Machine-learned estimates follow: all values approximate what the named method would give, and none is a calculation or measurement. Some random noise has been added.

For a single Sb atom replacing Si in the interfacial region of Ni$_{3}$Ge/Si(111) (remark: an idealized interface), estimated r²SCAN gives the segregation energy per atom (most stable interface position minus a position inside the semiconductor) as -0.2 eV.
Based on estimated r²SCAN, the segregation energy (final minus initial energy as the dopant leaves the semiconductor interior for the best interface site) for H at an interstitial site located at the Si(001)/ScTaO$_{4}$ boundary (remark: an idealized interface; a learned potential made the glass) is estimated at about -0.8 eV.
Question: For the Cu interstitial at the plane of contact between SiO$_{2}$ and Si(001) (remark: an idealized interface; a learned potential made the glass), what is the solute segregation energy (energy with the dopant at its preferred interface site less that with it in the semiconductor) in estimated r²SCAN? Answer: -0.1 eV.
According to estimated r²SCAN, the segregation energy (best interface site versus semiconductor bulk, negative values favour pile-up) for V$_{3}$B$_{2}$ on SiGe(001) with a single O interstitial at the interface (remark: an idealized interface) equals -0.81 eV.
Evaluating the dopant segregation energy (positive if the dopant prefers the semiconductor interior to every interface site) for one B atom in an interstitial position at the buried interface of V$_{3}$Pd (relaxed from COD 1523039)-covered Si(111) (remark: an idealized interface) with estimated r²SCAN gives -3.2 eV.
The value we adopt for the estimated r²SCAN interfacial segregation energy (energy at the preferred interface site, taking the semiconductor interior as zero) of one Fe atom in an interstitial position at the boundary between Si(110) and a film of Cr$_{3}$Si (A15) (remark: an idealized interface) is -2.34 eV.
The estimated r²SCAN data give the segregation energy (minimum dopant energy over interface sites minus its energy within the semiconductor) for the In_Si substitutional defect at the interface of Ir (fcc) on Si(110) (remark: an idealized interface) as -2.1 eV.
Based on estimated r²SCAN, the best-site segregation energy for the Y$_{5}$Ge$_{3}$/Ge(111) heterointerface hosting the Ga_Ge substitutional defect (remark: an idealized interface) is estimated at about -0.72 eV.
